A fitted model's guesses for possibly hypothetical materials

compound & symmetry & theory & cohesive energy with SOC [eV/atom] \\
\hline
PtCoLa4Ba2O10 & Cmmm, no. 65 & ML-r2SCAN & 6.11 \\
OsRb2Br4Cl2 & C2/m, no. 12 & ML-r2SCAN+rVV10 & 3.20 \\
Zr2Si2AsTe & P4/nmm, no. 129 & ML-r2SCAN & 5.09 \\
Pt6AlEr2Y3 & C2/m, no. 12 & ML-r2SCAN & 5.83 \\
ZnAu3Mg2 & P4/mmm, no. 123 & ML-r2SCAN & 3.11 \\
Sr3Al2Si6Au9 & I4mm, no. 107 & ML-r2SCAN & 4.12 \\
AgTi5P3 & P6_3/mcm, no. 193 & ML-r2SCAN & 5.03 \\
Eu6SbO12 & R-3, no. 148 & ML-r2SCAN & 5.59 \\
Au2FeAl6Mn2Zr & Im-3, no. 204 & ML-r2SCAN & 4.12 \\
Rb4OAtBr & I4mm & ML-r2SCAN+rVV10 & 2.67 \\
Ir4Ru3Au4 & Immm, no. 71 & ML-r2SCAN & 5.17 \\
Y6GeSi2S3 & C2/m & ML-r2SCAN+rVV10 & 5.65 \\
Ir2SrSb7 & I4/mmm, no. 139 & ML-r2SCAN & 3.62 \\
AlIr4Mn3 & P4/mmm, no. 123 & ML-r2SCAN & 5.45 \\
AlIrRuTi & F-43m, no. 216 & ML-r2SCAN & 6.27 \\
Pt8ScGd3 & R3m, no. 160 & ML-r2SCAN & 5.88 \\